Estimates from a network trained on simulations (not simulated directly):

ML-PBEsol run on Ni3Ru3WAu (R-3) finished: resistivity at 300 K = 38.1 μΩ cm
ML-r2SCAN run on Ni3Ge2S2 (R-3m) finished: resistivity at 300 K = 40.3 μΩ cm
ML-r2SCAN run on Hf2Zn9Pt (F-43m) finished: resistivity at 300 K = 53 μΩ cm
ML-PBEsol+SOC run on NaCo4Si2 (P2/m) finished: resistivity at 300 K = 29.0 μΩ cm
ML-r2SCAN run on ZrAlGe (P63/mmc) finished: resistivity at 300 K = 25.6 μΩ cm
ML-r2SCAN run on CuLa2 (P-1) finished: resistivity at 300 K = 156 μΩ cm
ML-PBEsol run on V2Au3N (P-3m1) finished: resistivity at 300 K = 16.6 μΩ cm
ML-r2SCAN run on Sc2Al4CuSi3W2 (C2) finished: resistivity at 300 K = 45.7 μΩ cm